Estimates, from a fitted model

For each compound: ML-estimated characteristic Debye temperature [K]; ML-estimated enthalpy of formation ΔH_f [eV atom⁻¹]
Zn₃Fe₂O₆ = 490, -1.8
HfAlCu₂ (Fm3̄m, cubic) = 310, -0.37
DyGe3C5 = 440, 0.06
Au5Ge = 140, 0.03
SiPd₃Cl₂ = 200, -0.73
Er4Bi14Pt6O7 = 150, -1.1
LaB2Pd3 = 340, -0.57
Nb₇Fe₃Si₈ (P6/mmm, hexagonal) = 540, -0.61